the Pt-Zn-Al compound Pt4Zn11Al [P4/mmm, #123] was studied in ML-DFT-r2SCAN, where its ħω_p equals 6.22 eV.

scandium titanium arsenide (ScTi3As2) [I4mm, #107] was studied in ML-DFT-r2SCAN, where its ħω_p equals 2.81 eV.